ML-hybrid DFT (HSE06) predicts that Li on Mg's site in AgMg2AlSe4 (I-42m) (remark: further charges may be stable) has a (0/−1) level relative to the valence band maximum of 0.45 eV.
ML-r2SCAN with HSE06 band edges gives Li on Sr's site in K4SrP2 (R-3m) (remark: further charges may be stable) a (0/−1) level relative to the valence band maximum of 0.68 eV.
ML-hybrid DFT (HSE06) gives the V_Tl defect in Tl3BSe3 (P21/m) (remark: further charges may be stable) a (0/−1) level relative to the valence band maximum of 0.02 eV.
ML-r2SCAN+rVV10 with HSE06 band edges gives the Li_P defect in LiP3 (P4/mcc) (remark: further charges may be stable) a (0/−1) level relative to the valence band maximum of 0.75 eV.
ML-hybrid DFT (HSE06) gives the As_O defect in Tb2(SO3)3 (Pnma) (remark: further charges may be stable; 4f levels left out) a (0/−1) level relative to the valence band maximum of 3.02 eV.
ML-r2SCAN with HSE06 band edges predicts that the N_S defect in MgZn3S4 (I-42m) (remark: further charges may be stable) has a (0/−1) level relative to the valence band maximum of 0.69 eV.
ML-hybrid DFT (HSE06) gives the V_S defect in LiNiPaS3 (P21/m) (remark: further charges may be stable) a (0/−1) level relative to the valence band maximum of 0.77 eV.
ML-r2SCAN with HSE06 band edges predicts that the Y_Zr defect in Ra6CaZr(BO3)6 (R-3) (remark: further charges may be stable) has a (0/−1) level relative to the valence band maximum of 1.16 eV.
ML-hybrid DFT (HSE06) gives the Li_Cd defect in CdZn4Se5 (I-4m2) (remark: further charges may be stable) a (0/−1) level relative to the valence band maximum of 0.09 eV.
ML-hybrid DFT (HSE06) gives the Pd_Al defect in Al4SiO8 (C2/m) (remark: further charges may be stable) a (0/−1) level relative to the valence band maximum of 3.24 eV.
ML-r2SCAN+rVV10 with HSE06 band edges gives the Gd_Bi defect in Ba2PaBi3 (Fddd) (remark: further charges may be stable; 4f levels left out) a (0/−1) level relative to the valence band maximum of 0.47 eV.
ML-r2SCAN with HSE06 band edges gives the Mn_Sn defect in Cd2SnSiP4 (I-4) (remark: further charges may be stable) a (0/−1) level relative to the valence band maximum of 0.65 eV.
ML-r2SCAN with HSE06 band edges gives the Sm_i defect in Sm3GaO6 (Cmc21) (remark: further charges may be stable; 4f levels left out) a (0/−1) level relative to the valence band maximum of 4.74 eV.
ML-r2SCAN with HSE06 band edges predicts that the Mn_Al defect in Al2MoO6 (P42/mnm) (remark: further charges may be stable) has a (0/−1) level relative to the valence band maximum of 2.04 eV.
ML-hybrid DFT (HSE06) gives the V_O defect in PuOH (Pmmn) (remark: further charges may be stable) a (0/−1) level relative to the valence band maximum of 1.92 eV.
ML-r2SCAN+rVV10 with HSE06 band edges gives C on As's site in LaAs2 (P21/c) (remark: further charges may be stable) a (0/−1) level relative to the valence band maximum of 0.16 eV.
ML-hybrid DFT (HSE06) predicts that the Mo_As defect in CuGa2AsSe2 (I-4m2) (remark: further charges may be stable) has a (0/−1) level relative to the valence band maximum of 0.73 eV.
ML-r2SCAN with HSE06 band edges gives the N_O defect in zinc oxide (ZnO) (F-43m) (remark: further charges may be stable) a (0/−1) level relative to the valence band maximum of 1.65 eV.
ML-r2SCAN with HSE06 band edges predicts that the N_O defect in Ca2HfO4 (Pnma) (remark: further charges may be stable) has a (0/−1) level relative to the valence band maximum of 2.41 eV.
ML-hybrid DFT (HSE06) gives the V_Sb defect in Ge(SbO3)2 (P21/m) (remark: further charges may be stable) a (0/−1) level relative to the valence band maximum of 1.07 eV.
ML-hybrid DFT (HSE06) predicts that Pb on Bi's site in BaBi2O6 (P-31m) (remark: further charges may be stable) has a (0/−1) level relative to the valence band maximum of 1.32 eV.
ML-r2SCAN+rVV10 with HSE06 band edges predicts that Ga on Te's site in LiGa4Ag3Te8 (P1) (remark: further charges may be stable) has a (0/−1) level relative to the valence band maximum of 0.77 eV.
ML-hybrid DFT (HSE06) predicts that the Br_O defect in Sc2(SeO3)2(SeO4) (P21/c) (remark: further charges may be stable) has a (0/−1) level relative to the valence band maximum of 3.51 eV.
ML-DFT (r2SCAN) predicts that the Cd_Ga defect in gallium nitride (GaN) (P63mc) (remark: further charges may be stable) has a (0/−1) level relative to the valence band maximum of 0.55 eV.